None of the values below was calculated or measured; each is a machine-learned estimate of what the named method would yield. Some random noise has been added.

What does surrogate HSE06 give for the pair stabilization energy (energy saved by combining two neutral defects into a neutral complex) of the Na interstitial and the Zn interstitial side by side in SiGe, ordered as zinc blende (the real alloy is random)? 1.3 eV.
The binding energy (energy released when two neutral defects form a neutral pair) obtained with surrogate HSE06 for Ni occupying one In site with Pt at an interstitial site as its nearest neighbour in In0.5Ga0.5As, with In and Ga in alternate (001) planes (the real alloy is mostly random) is about 1.0 eV.
Surrogate r2SCAN | P on the Si sublattice at the interface between RuO2 (rutile type) and SiGe(110) (remark: an idealized interface) | interfacial dopant segregation energy | about -1.3 eV
The predicted defect-pair binding energy (all species neutral, positive for attraction) for an interstitial Hf atom as a nearest neighbour of an extra F atom between lattice sites in zinc-blende ZnS, using surrogate HSE06, is about 4.2 eV.
Surrogate r2SCAN predicts the interface segregation energy for an interstitial Cl atom sitting between the amorphous Zr0.9Y0.1O1.95 film and the Si(001) surface (remark: an idealized interface; a learned potential made the glass) to be -2.7 eV.
[surrogate r2SCAN] The interface segregation energy for W at an interstitial site in the interfacial region of TiGe2 (C54)/SiGe(001) (remark: an idealized interface) is about -1.8 eV.
The neutral binding energy (referenced to the two isolated neutral defects, positive if pairing is favoured) for the Pt-on-Ge substitution as a nearest neighbour of interstitial Mn in SiGe, ordered as zinc blende (the real alloy is random), according to surrogate HSE06, is 1.8 eV.
The surrogate r2SCAN+rVV10 value of the relaxed work of separation (cost per unit area of detaching the film, with the impurity on the more favourable face) for a layer of TiN(001) on a substrate of Ru-ended caesium chloride-type RuSi(111) with a sheet density of 6.8e14 Cr atoms per cm² sandwiched between them (remark: this method has passed no lab check, and failed one on pairs that react) is 3.2 J/m².
For a system consisting of the Pd interstitial immediately neighbouring Cl at a site normally held by As in zinc-blende AlAs, the surrogate HSE06 neutral-pair binding energy is 0.8 eV.
